Please note that all values here are machine-learned estimates of the indicated method's results, not actual calculations or measurements. Some random noise has been added.

For substitutional N on the Si site located at the Si(001)/BeAu boundary (remark: an idealized interface), we find the estimated r2SCAN segregation energy (energy change on moving the dopant from inside the semiconductor to its most stable interface site) to be -1.38 eV.
We report the estimated r2SCAN segregation energy for the Eu (bcc)/Si(001) interface with interstitial Nb (remark: an idealized interface) as -4.3 eV.
As for substitutional Bi at the interface between IrSi and SiGe(001) (remark: an idealized interface), the segregation energy (negative when the best interface site is more stable than a site inside the semiconductor) with estimated r2SCAN comes out at -0.67 eV.
For the ScNi (relaxed from COD 1523178)/Si(001) heterointerface hosting the Ru interstitial (remark: an idealized interface), estimated r2SCAN gives the dopant segregation energy (positive if the dopant prefers the semiconductor interior to every interface site) as about -2.5 eV.
Turning to Sn at a site normally held by Si at an interface site in the amorphous Ta0.8Zr0.2O2.4/SiGe3(001) stack (remark: an idealized interface; a learned potential made the glass), the estimated r2SCAN best-site segregation energy (interface minus semiconductor interior) amounts to about -0.4 eV.
When the amorphous Hf0.7Al0.3O1.59N0.18/SiGe(001) interface with P substituting for Si (remark: an idealized interface; a learned potential made the glass) is treated with estimated r2SCAN, the segregation energy (energy change on moving the dopant from inside the semiconductor to its most stable interface site) is -0.8 eV.
The estimated r2SCAN data give the segregation energy (final minus initial energy as the dopant leaves the semiconductor interior for the best interface site) for an interface between amorphous HfSiO4 and Si(001) containing interstitial H (remark: an idealized interface; a learned potential made the glass) as 0.14 eV.
Q: What is the estimated r2SCAN dopant segregation energy (positive if the dopant prefers the semiconductor interior to every interface site) for an interface between TiAl (L10) and Si(111) containing interstitial Ag (remark: an idealized interface)? A: -1.5 eV.
For As occupying one Si site at the junction of La5Si3 (relaxed from COD 1531377) and Si(001) (remark: an idealized interface), estimated r2SCAN gives the dopant segregation energy (positive if the dopant prefers the semiconductor interior to every interface site) as -1.60 eV.
The estimated r2SCAN data give the segregation energy per atom (most stable interface position minus a position inside the semiconductor) for interstitial Sc at the interface that Si(001) forms with amorphous Y0.8Al0.2O1.5 (remark: an idealized interface; a learned potential made the glass) as -3.53 eV.
The estimated r2SCAN value of the best-site segregation energy for one C atom in an interstitial position at the interface of Si(111) with an overlayer of Ir2Si (Co2Si type) (remark: an idealized interface) is -1.2 eV.
For a single Se atom replacing Si sitting between the TaSi2 film and the SiGe(110) surface (remark: an idealized interface), the estimated r2SCAN segregation energy is about -1.9 eV.
The entry for CoAl on Si(001) with Ga on the Si sublattice at the interface (remark: an idealized interface) records the estimated r2SCAN best-site segregation energy (interface minus semiconductor interior) as about -1.0 eV.
